## MgScCuPd (Fmmm)
ML-r²SCAN+rVV10 results
formation energy: -0.5 eV per atom

## orthorhombic S₂Sn (Pnma, #62), sulfur vacancy defect, in the growth limit that most favours this defect
ML-r²SCAN with HSE06 band edges results
remark: further charges may be stable
formation energy with Fermi level in mid gap: 0.7 eV